Surrogate-model predictions

F-43m ZnS(111)A on P-3m1 CaCd2P2(0001) by surrogate r2SCAN+rVV10 => interfacial work of separation 0.51 J/m²
Xe (111)/BiO₂ (100) by surrogate r2SCAN+rVV10 => interfacial work of separation 0.14 J/m²
Rh (110)/ZnTe (100) by surrogate r2SCAN+rVV10 (remark: this method failed a lab check: work of separation) => interfacial work of separation 2.04 J/m²
Al (100)/BaNbO₃ (110) by surrogate r2SCAN+rVV10 => interfacial work of separation 1.43 J/m²